## SrAg<sub>2</sub>SiS<sub>4</sub> [I222]
ML-r2SCAN shifted to the HSE06 gap results
direct absorption onset at α = 10 μm⁻¹: 3.77 eV

## GaSF [Pnnm]
ML-r2SCAN+rVV10 shifted to the HSE06 gap results
direct absorption onset at α = 10 μm⁻¹: 5.02 eV

## SrCaFe(AsO4)2 [P-1]
ML-r2SCAN+U shifted to the HSE06 gap results
direct absorption onset at α = 10 μm⁻¹: 5.81 eV

## Mn4F10Cl4PdS2 [P21]
ML-r2SCAN+rVV10 shifted to the HSE06 gap results
direct absorption onset at α = 10 μm⁻¹: 2.46 eV

## LiIn<sub>4</sub>Ag<sub>3</sub>S<sub>8</sub> [P1]
ML-r2SCAN shifted to the HSE06 gap results
direct absorption onset at α = 10 μm⁻¹: 3.12 eV

## Ga<sub>22</sub>H<sub>26</sub>CdCl<sub>8</sub>O<sub>6</sub> [P-1]
ML-r2SCAN+rVV10 shifted to the HSE06 gap results
direct absorption onset at α = 10 μm⁻¹: 3.91 eV

## Rb2Li2GeO4 [P-1]
ML-r2SCAN shifted to the HSE06 gap results
direct absorption onset at α = 10 μm⁻¹: 6.46 eV

## FrH4Fr2SeO2F5 [P21/m]
ML-r2SCAN+rVV10 shifted to the HSE06 gap results
direct absorption onset at α = 10 μm⁻¹: 6.13 eV

## Co<sub>2</sub>Fe<sub>3</sub>As<sub>6</sub>TeO<sub>24</sub> [P1]
ML-r2SCAN+U shifted to the HSE06 gap results
direct absorption onset at α = 10 μm⁻¹: 3.49 eV

## LaMoLuO<sub>6</sub> [P2<sub>1</sub>/c]
ML-r2SCAN shifted to the HSE06 gap results
direct absorption onset at α = 10 μm⁻¹: 4.50 eV

## HgCoBr<sub>4</sub> [P-42c]
ML-r2SCAN+U+rVV10 shifted to the HSE06 gap results
direct absorption onset at α = 10 μm⁻¹: 3.59 eV

## Ba2CaNi2MgO6 [P4/mmm]
ML-r2SCAN shifted to the HSE06 gap results
direct absorption onset at α = 10 μm⁻¹: 3.70 eV